ML estimates for possibly hypothetical materials (not simulated directly):

[ML-r²SCAN+rVV10 shifted to the HSE06 gap] Fr3MgCd3Br2Cl9 (space group #164): refractive index at 589 nm (across c) = 1.83
[ML-r²SCAN shifted to the HSE06 gap] GdGa(AsO4)2 (space group #119): refractive index at 589 nm (across c) = 1.83
[ML-r²SCAN shifted to the HSE06 gap] PdIn2S4 (space group #82): refractive index at 589 nm (across c) = 2.96
[ML-r²SCAN+U shifted to the HSE06 gap] AsSnF6 (space group R-3): refractive index at 589 nm (across c) = 1.71
[ML-r²SCAN+rVV10 shifted to the HSE06 gap] CsMg2Zn2As3 (space group #99): refractive index at 589 nm (across c) = 3.34
[ML-r²SCAN shifted to the HSE06 gap] Mg3In2S6 (space group #146): refractive index at 589 nm (across c) = 2.23
[ML-r²SCAN+rVV10 shifted to the HSE06 gap] ReNI4 (space group I4): refractive index at 589 nm (across c) = 3.16
[ML-r²SCAN shifted to the HSE06 gap] Na2CdF4 (space group I41/amd): refractive index at 589 nm (across c) = 1.43
[ML-r²SCAN shifted to the HSE06 gap] trigonal lithium potassium sulfate: refractive index at 589 nm (across c) = 1.50
[ML-r²SCAN shifted to the HSE06 gap] Cs2PbTa6Cl18 (space group #148): refractive index at 589 nm (across c) = 2.32
[ML-r²SCAN shifted to the HSE06 gap] CsLu(CO3)2 (space group #148): refractive index at 589 nm (across c) = 1.68
[ML-r²SCAN shifted to the HSE06 gap] ZnB4As4Se (space group #160): refractive index at 589 nm (across c) = 3.16
[ML-r²SCAN shifted to the HSE06 gap] K4AtO5 (space group #79): refractive index at 589 nm (across c) = 1.99
[ML-r²SCAN shifted to the HSE06 gap] Be2AlPN4 (space group #82): refractive index at 589 nm (across c) = 2.04
[ML-r²SCAN+rVV10 shifted to the HSE06 gap] Ag2AlBiTe4 (space group #82): refractive index at 589 nm (across c) = 3.79
[ML-r²SCAN+rVV10 shifted to the HSE06 gap] K2Si(OH)6 (space group #148): refractive index at 589 nm (across c) = 1.55
[ML-r²SCAN shifted to the HSE06 gap] Zr2Rh2InBi (space group #122): refractive index at 589 nm (across c) = 5.75
[ML-r²SCAN+rVV10 shifted to the HSE06 gap] LiSrF3 (space group #148): refractive index at 589 nm (across c) = 1.44
[ML-r²SCAN shifted to the HSE06 gap] La2O2(GeN2) (space group P-3m1): refractive index at 589 nm (across c) = 2.31
[ML-r²SCAN shifted to the HSE06 gap] Sr3Lu2O6 (space group #139): refractive index at 589 nm (across c) = 1.90
[ML-r²SCAN shifted to the HSE06 gap+SOC] Na2Li2CaBi2 (space group R-3m): refractive index at 589 nm (across c) = 3.96
[ML-r²SCAN+rVV10 shifted to the HSE06 gap] K2Li2SrBi2 (space group #166): refractive index at 589 nm (across c) = 3.81
[ML-r²SCAN shifted to the HSE06 gap] K2GdInO4 (space group P-3m1): refractive index at 589 nm (across c) = 1.94
[ML-r²SCAN shifted to the HSE06 gap+SOC] GeSe2Br5 (space group #139): refractive index at 589 nm (across c) = 2.45